Crystal, Symmetry, Theory, Bulk modulus [GPa]
TlBaVS4, P21/m, ML-r2SCAN+rVV10, 26
B₂Ir₂Mo₇Ti₂, #51, ML-DFT-r2SCAN, 275
Ag₂YZn, #123, ML-r2SCAN+rVV10, 87
Co₈Cu₃GeS₁₆, #160, ML-DFT-r2SCAN, 118
O₁₂Sn₃TiYb₄, #2, ML-DFT-r2SCAN, 167
As₄Bi₆Ge₂Ta₉Zr₃, #8, ML-DFT-r2SCAN, 111
BiO₈RbW₂, #2, ML-DFT-r2SCAN, 52
Al₄CoPd₂Pt, #166, ML-DFT-r2SCAN, 174
CuNiO₁₀Te₄, #4, ML-r2SCAN+U, 50
B₂CaNiRu, #44, ML-DFT-r2SCAN, 135
Co₃Pb₂RuY₂Zr, #197, ML-DFT-r2SCAN, 103
Fe8SbH, P4/mmm, ML-DFT-r2SCAN, 139